Output of a DFT surrogate for known or invented materials:

Calculations on a cubic NaCl(110)/hexagonal BeO(0001)A heterostructure with ML-r²SCAN+rVV10 with HSE06 band edges yield a CBM of NaCl relative to BeO of -2.81 eV.
With ML-r²SCAN+rVV10 with HSE06 band edges, we obtain for Fmmm Rb2P3(011) on R-3m BaGeF6(01-12) a CBM of Rb2P3 relative to BaGeF6 of -0.17 eV.
With ML-r²SCAN+rVV10 with HSE06 band edges, we obtain for a cubic MgO(100)/rhombohedral Ba3W2O9(11-20) heterostructure a CBM of MgO relative to Ba3W2O9 of 2.14 eV.
Calculations on a monoclinic ScTaO4(110)/cubic CaO(100) heterostructure with ML-r²SCAN+rVV10 with HSE06 band edges yield a CBM of ScTaO4 relative to CaO of -0.42 eV.
With ML-r²SCAN+rVV10 with HSE06 band edges, we obtain for an orthorhombic CaBr2(010)/cubic La2O3(110) heterostructure a CBM of CaBr2 relative to La2O3 of 0.49 eV.
With ML-r²SCAN+rVV10 with HSE06 band edges, we obtain for Fm-3m Xe(100) on P4mm BaTiO3(100) a CBM of Xe relative to BaTiO3 of 2.90 eV.
With ML-r²SCAN+rVV10 with HSE06 band edges, we obtain for a tetragonal ZnF2(110)/rhombohedral RbTmO2(0001) heterostructure (remark: 4f levels left out) a CBM of ZnF2 relative to RbTmO2 of -4.01 eV.
With ML-r²SCAN+rVV10 with HSE06 band edges, we obtain for a cubic PbTiO3(110)/SiC(111)A [F-43m] heterostructure, coincidence cell 4 a CBM of PbTiO3 relative to SiC of -0.96 eV.
Calculations on a tetragonal Cu2ZnGeSe4(001)/hexagonal ZnO(11-20) heterostructure with ML-r²SCAN+rVV10 with HSE06 band edges yield a CBM of Cu2ZnGeSe4 relative to ZnO of -0.36 eV.
With ML-r²SCAN+rVV10 with HSE06 band edges, we obtain for a cubic InAs(110)/cubic GeTe(111) heterostructure a CBM of InAs relative to GeTe of -0.74 eV.
Calculations on a tetragonal PdS(110)/cubic SiC2N4(110) heterostructure with ML-r²SCAN+rVV10 with HSE06 band edges yield a CBM of PdS relative to SiC2N4 of -3.61 eV.
With ML-r²SCAN+rVV10 with HSE06 band edges, we obtain for a cubic MgSc2S4(110)/orthorhombic AlGaN2(100) [wurtzite (11-20)] heterostructure a CBM of MgSc2S4 relative to AlGaN2 of -1.54 eV.